ML-estimated characteristic Debye temperature of Pb0.8Sn0.3Se0.7Te0.2 is 176 kelvin at RT. ML-estimated characteristic Debye temperature of ZnFe2 is 419 kelvin at RT. ML-estimated characteristic Debye temperature of CaPtIn5 is 215 kelvin at RT. ML-estimated characteristic Debye temperature of Sr2CuTe0.16W0.84O6 is 395 kelvin at RT. ML-estimated characteristic Debye temperature of orthorhombic MgSb2 (#63) is 193 kelvin at RT. ML-estimated characteristic Debye temperature of Ba2CuTe0.5W0.5O6 is 275 kelvin at RT. ML-estimated characteristic Debye temperature of Re0.8Ru0.2WB is 367 kelvin at RT. ML-estimated characteristic Debye temperature of tetragonal Si5Se4 (#87) is 319 kelvin at RT.